The numbers that follow are not calculations or measurements: all are machine-learned estimates of what the specified method would give. Some random noise has been added.

Checked the estimated DFT (r2SCAN) segregation energy per dopant atom for an interface between Mn5Ge3 and SiGe (110) containing substitutional Al (remark: an idealized interface) and got about -1.00 eV.
Applied to interstitial B adjacent to interstitial Cr in molybdenite (molybdenum(IV) sulfide) (P6_3/mmc), estimated hybrid DFT (HSE06) gives the pairing energy (energy released on pairing) for neutral defects as about 1.6 eV.
In estimated r²SCAN+rVV10, the work of separation (relaxed separated slabs minus the joined interface, per unit area, with the impurity on its preferred side) associated with the interface between gold (001) and dinickel boride (112) containing 1.10 ML of N (remark: this method has passed no lab check, and failed one on pairs that react) is 0.81 J m-2.
We consider Au_Ge-Ni_Ge in Ge (germanium), for which the estimated hybrid DFT (HSE06) binding energy (energy released on pairing) for neutral pair from neutral constituents is 0.04 eV.
For an empty Se lattice site as a nearest neighbour of an added Fe atom on top of the layer in single-layer molybdenum diselenide, the binding energy (separated minus paired, all defects neutral) expected from estimated hybrid DFT (HSE06) is 2.6 eV.
Modelling a vacancy of Ge next to Sr on Ge's site in zinc-blende SiGe (F-43m, an ordered alloy) with estimated hybrid DFT (HSE06), one finds that the binding energy of the complex (energy cost of separating the pair) for neutral pair from neutral constituents is 3.1 eV.
With the estimated hybrid DFT (HSE06) functional, the E_bind (neutral pair from neutral constituents, positive means attraction) for Pd at the Si position next to Re at the Ge position in zinc-blende Si0.5Ge0.5 (an ordered alloy) works out to 0.7 eV.
Density functional theory with estimated DFT (r2SCAN) puts the dopant segregation energy for an interstitial Fe atom placed at the NbIr3-on-germanium (110) interface (remark: an idealized interface) at -2.2 eV.
Within estimated hybrid DFT (HSE06), the binding energy (positive if they attract) (between neutral defects) for the N_i–Mg_Si pair in zinc-blende SiGe (chemically ordered alloy) comes to about 1.30 eV.
The entry for N occupying one Si site in the interfacial region of TiRu/silicon (001) (remark: an idealized interface) records the estimated DFT (r2SCAN) best-site segregation energy as -2.6 eV.
The predicted binding energy (positive if they attract) (between neutral defects) for an interstitial Nb atom paired with a substitutional Zr impurity at the Zn site in zinc-blende ZnS (F-43m), using estimated hybrid DFT (HSE06), is 1.57 eV.
Going by estimated DFT (r2SCAN), the dopant segregation energy for a single B atom replacing Si located at the silicon (110)/zinc boundary (remark: an idealized interface) should be -0.3 eV.
What does estimated hybrid DFT (HSE06) give for the pairing energy (energy cost of separating the pair) for neutral pair from neutral constituents of the carbon-tungsten pair (C_Ge–W_i) in zinc-blende Si0.5Ge0.5 (long-range-ordered alloy)? about 0.2 eV.
The short answer is that the estimated hybrid DFT (HSE06) E_b for neutral pair from neutral constituents (isolated defects minus complex) for the tellurium-aluminum pair (Te_P–Al_i) in zinc-blende GaP (F-43m, No. 216) is about -0.5 eV.
